Estimated by a model fitted to DFT

[ML-HSE06] germanium, Te at a Ge site next to a Ge vacancy: pair binding energy (Te_Ge(+2) + v_Ge(-4) → Te_Ge–v_Ge(-2)) = 2.7 eV
[ML-estimated HSE06] HfSiO4 (space group I41/amd), Fe on Hf's site next to interstitial vanadium (V, which isn't a vacancy): complex binding energy for Fermi level in the middle of the gap (> 0 is attractive) = 2.47 eV
[ML-estimated HSE06] zinc-blende GaAs, nearest-neighbor pair of a Ti_Ga substitution and a N atom occupying an As site: binding energy (attraction positive) for N_As(0) + Ti_Ga(0) + e⁻ → N_As–Ti_Ga(-1) = 0.34 eV
[surrogate HSE06] c-Si, H_i-Mn_i complex: pair binding energy (H_i(-1) + Mn_i(+1) → H_i–Mn_i(0)) = 1.9 eV
[surrogate HSE06] theta-Al2O3, Fe_i-Fe_i complex: binding energy evaluated at mid-gap = -0.13 eV
[ML-HSE06] baddeleyite (ZrO2), nearest-neighbor pair of Se at an O site and In at a Zr site: binding energy with the Fermi level at mid-gap = 0.5 eV
[surrogate HSE06] wurtzite GaN (space group P63mc), interstitial Li atom directly beside one F atom in place of a host N atom: binding energy for E_F pinned at the conduction band's bottom = 0.44 eV
[ML-HSE06] cubic diamond (C), Mg on C's site next to interstitial N: pair binding energy (Mg_C(0) + N_i(0) → Mg_C–N_i(0)) = 4.26 eV
[surrogate HSE06] α-quartz SiO2, first-neighbour pair formed by Mg occupying one Si site and As on the O sublattice: binding energy (positive if they attract) (As_O(-1) + Mg_Si(-2) → As_O–Mg_Si(-3)) = -1.35 eV
[ML-estimated HSE06] antiferrodistortive SrTiO3, Ni atom at an interstitial site beside Mg on the Sr site: binding energy in the neutral charge state = 0.38 eV
[estimated HSE06] zircon, ZrSiO4, single S atom replacing O immediately neighbouring substitutional Sb on the Zr site: binding energy (positive if they attract) (S_O(0) + Sb_Zr(-1) → S_O–Sb_Zr(-1)) = 0.48 eV
[surrogate HSE06] β-Ga2O3, complex of substitutional scandium on the gallium sublattice and an oxygen interstitial: pair binding energy (Sc_Ga(0) + O_i(-2) → Sc_Ga–O_i(-2)) = 0.88 eV
[surrogate HSE06] bulk hexagonal BN, single Hf atom replacing B next to a single Be atom replacing B: complex binding energy with E_F at the valence band's top = 0.9 eV
[surrogate HSE06] 2H-WSe2 (space group P63/mmc), W-on-Se substitution in the first coordination shell of the Re_W substitutional defect: equilibrium binding energy at the valence band's top = -0.02 eV
[surrogate HSE06] ferroelectric orthorhombic HfO2, nearest-neighbor pair of molybdenum replacing a hafnium atom and indium substituting for hafnium: stabilization energy of the pair in In_Hf(-1) + Mo_Hf(-4) → In_Hf–Mo_Hf(-5) = -0.39 eV
[ML-estimated HSE06 hybrid DFT] zinc-blende SiGe, complex formed by phosphorus on the germanium site and interstitial vanadium, ordered mixed crystal: binding energy E_b (P(Ge)^• + vanadium(i)^× ⇌ (P(Ge)-vanadium(i))^•, positive if bound) = 0.25 eV